Surrogate-model predictions

crystal & method & remark & result \\
\hline
orthorhombic ScAlN₂(100) [wurtzite (11-20)] covered by cubic HoHg(110) & ML-r2SCAN+rVV10 & this method failed a lab check: work of separation & work of interfacial separation 1.94 J/m^2 \\
trigonal ZrSe₂(0001) covered by hexagonal K₃As(0001) & ML-r2SCAN+rVV10 & - & work of interfacial separation 0.61 J/m^2 \\
P4/mbm Nb3B2(100) on I4/mcm Hf2Si(101) & ML-r2SCAN+rVV10 & - & work of interfacial separation 4.16 J/m^2 \\
orthorhombic GeSe(100) covered by tetragonal Ta₂B(101) & ML-r2SCAN+rVV10 & this method failed a lab check: work of separation & work of interfacial separation 2.78 J/m^2 \\
I41md TaAs(001) on P63/mmc Ru(0001) & ML-r2SCAN+rVV10 & - & work of interfacial separation 5.78 J/m^2 \\
P63/mmc Zn(0001) on C2/m AlNbO4(20-1) & ML-r2SCAN+rVV10 & this method failed a lab check: work of separation & work of interfacial separation 0.33 J/m^2 \\
monoclinic NbSe₃(001) covered by hexagonal Co(0001) & ML-r2SCAN+rVV10 & - & work of interfacial separation 1.84 J/m^2 \\
orthorhombic RuGa₂(010) covered by monoclinic As₂Te₃(100) & ML-r2SCAN+rVV10 & - & work of interfacial separation 1.05 J/m^2 \\
C2/c SrSiO3(10-1) on C2/m HgCdO2(100) & ML-r2SCAN+rVV10 & - & work of interfacial separation 0.91 J/m^2 \\
cubic HoTl(110) covered by cubic PdCu₃(111) & ML-r2SCAN+rVV10 & - & work of interfacial separation 2.8 J/m^2 \\
orthorhombic Sr₂Nb₂O₇(010) covered by tetragonal Nb₄O₅(100) & ML-r2SCAN+rVV10 & this method failed a lab check: work of separation & work of interfacial separation 1.94 J/m^2 \\
cubic MgAl₂O₄(100) covered by cubic Ir₂P(110) & ML-r2SCAN+rVV10 & this method failed a lab check: work of separation & work of interfacial separation 1.63 J/m^2 \\
rhombohedral NaErS₂(0001) covered by tetragonal Ti₅Si₄(100) & ML-r2SCAN+rVV10 & this method failed a lab check: work of separation & work of interfacial separation 1.2 J/m^2 \\
trigonal MgCl₂(0001) covered by cubic PrH₂(111) & ML-r2SCAN+rVV10 & this method failed a lab check: work of separation & work of interfacial separation 0.19 J/m^2 \\
cubic KI(110) covered by cubic LaS(100) & ML-r2SCAN+rVV10 & this method failed a lab check: work of separation & work of interfacial separation 0.39 J/m^2 \\
tetragonal CuAl₂(211) covered by tetragonal RuO₂(100) & ML-r2SCAN+rVV10 & - & work of interfacial separation 3.75 J/m^2 \\
hexagonal LaZn₅(101̄0) covered by hexagonal ZrTe(101̄0) & ML-r2SCAN+rVV10 & - & work of interfacial separation 1.39 J/m^2 \\
orthorhombic CaSO₄(010) covered by tetragonal Ca₄P₂O(001) & ML-r2SCAN+rVV10 & - & work of interfacial separation 0.4 J/m^2 \\
Fm-3m Al(100) on R-3m NaLuS2(10-14) & ML-r2SCAN+rVV10 & this method failed a lab check: work of separation & work of interfacial separation 0.61 J/m^2 \\
tetragonal CuInTe₂(001) covered by cubic Ti₂C(100) & ML-r2SCAN+rVV10 & this method failed a lab check: work of separation & work of interfacial separation 2.29 J/m^2 \\
Fm-3m NdS(100) on P213 RhSi(100) & ML-r2SCAN+rVV10 & - & work of interfacial separation 1.82 J/m^2 \\
cubic HoRh(111) covered by hexagonal ScB₂(0001) & ML-r2SCAN+rVV10 & - & work of interfacial separation 4.69 J/m^2 \\
tetragonal HfH₂(112) covered by tetragonal Zr₂Si(001) & ML-r2SCAN+rVV10 & - & work of interfacial separation 2.84 J/m^2 \\
Ru(0001) on top of Mo₂N(001) & ML-r2SCAN+rVV10 & this method has passed no lab check, and failed one on pairs that react & work of separation (WoS) 4.15 J/m^2 \\
cubic Ca₄Al₆O₁₃(100) covered by tetragonal CuInTe₂(001) & ML-r2SCAN+rVV10 & - & work of interfacial separation 0.81 J/m^2 \\
Al(001) on top of ZrSi₂(001) & ML-r2SCAN+rVV10 & this method has passed no lab check, and failed one on pairs that react & work of separation (WoS) 2.29 J/m^2 \\
orthorhombic OsAs₂(010) covered by cubic HfO₂(111) & ML-r2SCAN+rVV10 & - & work of interfacial separation 0.81 J/m^2 \\
cubic GaSb(100) covered by rhombohedral CuGaO₂(011̄2) & ML-r2SCAN+rVV10 & - & work of interfacial separation 0.89 J/m^2 \\
Y(0001) on Al2SiO5(001) (andalusite structure) & ML-r2SCAN+rVV10 & this method failed a lab check: a work of adhesion's change between two substrates & work of separation (WoS) 2.2 J/m^2 \\
hexagonal Cr₂AlC(0001) covered by hexagonal Zn(101̄0) & ML-r2SCAN+rVV10 & - & work of interfacial separation 3.66 J/m^2 \\
orthorhombic Sr₃As₄(110) covered by rhombohedral LaCuO₂(011̄2) & ML-r2SCAN+rVV10 & - & work of interfacial separation 0.86 J/m^2 \\
Ag(111) on top of Sn-terminated CaSnO₃(010) & ML-r2SCAN+rVV10 & this method failed a lab check: a work of adhesion's change between two substrates & work of separation (WoS) 1.22 J/m^2 \\